V2SnO7 in R-3m / ML-DFT (r2SCAN) / E_form: -2.3 eV/atom
Cd3TeO5 in P21 / ML-r2SCAN+rVV10 / E_form: -1.2 eV/atom